According to ML-r2SCAN meta-GGA, FeCoF6 (C2/c) (at 300 K) has an isotope-pure lattice thermal conductivity (LTC) of 5 W m-1 K-1.
At the ML-r2SCAN meta-GGA level, Al<sub>14</sub>Mo<sub>2</sub>Ir<sub>5</sub>Pt<sub>6</sub> (P3m1) shows a formation energy per atom of -0.9 eV/atom.
At the ML-r2SCAN meta-GGA level, Hf<sub>2</sub>Nb<sub>4</sub>CuS<sub>10</sub> (P4/nmm) shows a formation energy per atom of -1.3 eV/atom.
According to ML-r2SCAN meta-GGA, CuPd<sub>7</sub>S<sub>8</sub> (P-4) has a formation energy per atom of -0.4 eV/atom.
At the ML-HSE06 hybrid DFT level, a (010)-oriented surface of SrP<sub>2</sub>O<sub>6</sub> (strontium metaphosphate) (P2<sub>1</sub>2<sub>1</sub>2<sub>1</sub>) (from the bulk band edges) shows a valence band maximum below the vacuum level of 10.3 eV.
According to ML-r2SCAN+U, LiWP<sub>2</sub>O<sub>7</sub> (P1) has an average electron effective mass of 0.7 mₑ.
At the ML-HSE06 with spin–orbit coupling level, the InAs–Hg<sub>0.625</sub>Cd<sub>0.375</sub>S<sub>0.25</sub>Se<sub>0.75</sub> heterointerface, pseudomorphic on CdSe<sub>0.6875</sub>Te<sub>0.3125</sub>(110) (remark: this method failed a lab check) shows a band offset CBM(Hg<sub>0.625</sub>Cd<sub>0.375</sub>S<sub>0.25</sub>Se<sub>0.75</sub>) − CBM(InAs) of -0.2 eV.
At the ML-HSE06 hybrid DFT level, a neutral O monovacancy in LaPdNbO<sub>6</sub> (Pna2<sub>1</sub>) (O-rich growth conditions) shows an energy of formation of 1.8 eV.
At the ML-r2SCAN meta-GGA level, ErMoO<sub>4</sub>Cl (P1) shows an electronic contribution to the dielectric constant from r2SCAN of 3.6.
At the ML-r2SCAN meta-GGA level, TmZn<sub>4</sub>Fe<sub>2</sub> (P4<sub>2</sub>/mnm) shows a ρ(300 K) of 39 micro-ohm cm.
According to ML-HSE06 hybrid DFT, BeCdSi<sub>2</sub>P<sub>4</sub> (I-4) has a clamped-ion dielectric permittivity ε(∞) of 9.
According to ML-r2SCAN meta-GGA, the (114) ScIr<sub>6</sub>Al<sub>5</sub> surface (Immm) has a vacuum work function of 4.8 eV.
According to ML-r2SCAN+rVV10, NbIrTe<sub>4</sub> (niobium iridium tetratelluride) (Pmn2<sub>1</sub>) has a predicted band-gap energy of 0.0 eV.
At the ML-r2SCAN+rVV10 level, the triclinic HfZrO<sub>4</sub>(101) [baddeleyite (-101)]/rhombohedral CsICl<sub>2</sub>(01-12) interface, coincidence cell 2 (remark: this method failed a lab check) shows an interfacial work of separation of 0.6 J/m^2.
According to ML-r2SCAN+rVV10 with HSE06 band edges, trigonal CaSb<sub>2</sub>O<sub>6</sub>(11-20) deposited on cubic C(111) has a band offset VBM(CaSb<sub>2</sub>O<sub>6</sub>) − VBM(C) of -1.8 eV.
At the ML-r2SCAN meta-GGA level, SmPtAlN (P4/nmm) (remark: 4f levels left out) shows a predicted band-gap energy of 0.0 eV.